Estimates for ideal, clean interfaces

Compound; Method; Remark; Interfacial work of separation [J/m2]
Pnma BeAl2O4(100) on I41/amd TaBO4(110); ML-r²SCAN+rVV10; -; 1.5
cubic Ta(100) grown on cubic ScPt3(100); ML-r²SCAN+rVV10; -; 5.2
R-3m Bi4Te3(10-14) on P63mc PbI2(0001) [4H polytype]; ML-r²SCAN+rVV10; -; 0.2
Pm-3n V3Sb(111) on Fm-3m CaF2(111); ML-r²SCAN+rVV10; this method failed a lab check: work of separation; 1.5
rhombohedral RbDyS2(11-20) grown on tetragonal Bi2O2Se(101); ML-r²SCAN+rVV10; -; 0.8
hexagonal V2AlC(0001) grown on orthorhombic LaRh(111); ML-r²SCAN+rVV10; -; 3.2
Pm-3m ScAl3(110) on P-6m2 NbN(10-10); ML-r²SCAN+rVV10; -; 2.8
orthorhombic BaPdS2(110) grown on rhombohedral RbLaO2(0001); ML-r²SCAN+rVV10; -; 0.4
R-3m Bi4Se3(0001) on Im-3m W(100); ML-r²SCAN+rVV10; -; 2.7
tetragonal Sn(101) grown on rhombohedral Ti8C5(01-15); ML-r²SCAN+rVV10; -; 2.7
cubic TiRu(111) grown on monoclinic HfTe3(001); ML-r²SCAN+rVV10; -; 2.4
P4/nmm AgLaOS(102) on Pnma Sb2Se3(100); ML-r²SCAN+rVV10; -; 0.6
cubic MgTe2(100) grown on tetragonal Ba4Sb2O(101); ML-r²SCAN+rVV10; -; 0.8
tetragonal MoSi2(110) grown on cubic ScSe(100); ML-r²SCAN+rVV10; -; 1.9
P41212 TeO2(101) on F-43m AgI(100); ML-r²SCAN+rVV10; -; 0.4
Fm-3m VN(100) on Im-3m V(110); ML-r²SCAN+rVV10; -; 4.4
hexagonal GaN(10-10) grown on tetragonal NbBO4(110); ML-r²SCAN+rVV10; -; 0.9
Fm-3m Rh2P(111) on I4/mmm In(001); ML-r²SCAN+rVV10; -; 2.2
hexagonal Re(10-10) grown on trigonal La2O2S(0001); ML-r²SCAN+rVV10; this method failed a lab check: work of separation; 1.4
Im-3m Ta(110) on P21/c MoO2(100); ML-r²SCAN+rVV10; -; 3.5
monoclinic Al2Ge2O7(100) grown on monoclinic Cu2SiS3(010); ML-r²SCAN+rVV10; -; 1
tetragonal Mo2N(001) grown on tetragonal YSi2(001); ML-r²SCAN+rVV10; -; 3
orthorhombic Co2Si(001) grown on orthorhombic V2C(110); ML-r²SCAN+rVV10; -; 5.6
cubic Cs(100) grown on cubic BaMoO3(100); ML-r²SCAN+rVV10; -; 0.9
Fd-3m LaRu2(111) on F-43m CdTe(111)B; ML-r²SCAN+rVV10; this method failed a lab check: work of separation; 2
hexagonal Tl(0001) grown on orthorhombic Nb2C(011); ML-r²SCAN+rVV10; -; 1.7
monoclinic Pd5B2(100) grown on orthorhombic ScGe(001); ML-r²SCAN+rVV10; -; 3.1
orthorhombic Cu3Al(100) grown on tetragonal CuInS2(101); ML-r²SCAN+rVV10; this method failed a lab check: work of separation; 1.3
I4/mmm WSi2(110) on Pna21 ZnGeN2(010); ML-r²SCAN+rVV10; this method failed a lab check: work of separation; 2.4
rhombohedral PtCoO2(0001) grown on orthorhombic WP2(021); ML-r²SCAN+rVV10; -; 4.8
hexagonal Ni3N(10-11) grown on orthorhombic Nb5B6(010); ML-r²SCAN+rVV10; -; 5.1
tetragonal TiAl(101) grown on monoclinic AlGa3N4(010) [wurtzite (11-20)]; ML-r²SCAN+rVV10; this method failed a lab check: work of separation; 2.6